Surrogate-model predictions

estimated HSE06 predicts that the first-neighbour pair formed by Pd occupying one Si site and the Ru-on-Si substitution in silicon has a binding energy associated with Pd_Si(0) + Ru_Si(0) → Pd_Si–Ru_Si(0) of 1.41 eV.

estimated HSE06 gives Li on the Ga sublattice immediately neighbouring Si substituting for Ga in zinc-blende GaP an energy lowering upon pairing, Li_Ga(-1) + Si_Ga(+1) → Li_Ga–Si_Ga(0) of 0.52 eV.

estimated r2SCAN gives Ti hopping via vacancies in ZnSe (F-43m) (zinc-blende, on Zn's site, paired with a vacancy of Zn, charge 0) a migration enthalpy of 1.52 eV.

ML-predicted HSE06 predicts that the Cl_O-H_i pair in zircon, ZrSiO4 has a neutral-state association energy of 3.2 eV.

ML-HSE06 gives a nearest-neighbor pair of a C interstitial and Ta in place of one Ti atom in rutile TiO2 (P42/mnm) a binding energy (positive if they attract) (Ta_Ti(+1) + C_i(0) → Ta_Ti–C_i(+1)) of 0.17 eV.

ML-HSE06 gives a nearest-neighbor pair of a Hf_Be substitution and F at an O site in α-BeO (remark: shallow levels aren't counted) a distance of the -1/-2 level below the conduction band of 1.19 eV.

ML-HSE06 predicts that the Sn-on-Si substitution directly beside the Sn_Si substitutional defect in alpha-quartz SiO2 (P3221) has a defect-pair binding energy for Sn_Si(0) + Sn_Si(0) + h⁺ → Sn_Si–Sn_Si(+1) of -0.09 eV.

ML-predicted HSE06 predicts that the first-neighbour pair formed by a vacancy left by a missing As atom and interstitial Co in zinc-blende AlAs has a stabilization energy of the pair in v_As(0) + Co_i(+1) → v_As–Co_i(+1) of 0.95 eV.

ML-predicted HSE06 gives Sc occupying one Ga site and the Ni interstitial side by side in CuAu-I ordered InGaAs2 (P-4m2) (an ordered alloy) a pair binding energy for a Fermi level at the conduction band's bottom of 0.18 eV.

estimated HSE06 gives phosphorus in place of one carbon atom next to interstitial hydrogen in diamond (remark: shallow levels aren't counted) a transition level above valence band (+1/0) of 2.22 eV.

estimated HSE06 gives a complex of a single Si atom replacing As and Na at a site normally held by B at nearest-neighbour separation in zinc-blende BAs (remark: shallow levels aren't counted) a transition level above valence band (-1/-2) of 1.41 eV.

ML-estimated HSE06 gives a nearest-neighbor pair of a Sn atom occupying an In site and Ba on the In site in bixbyite In2O3 (remark: shallow levels aren't counted) a ε(+1/0) above the valence band maximum of 0.54 eV.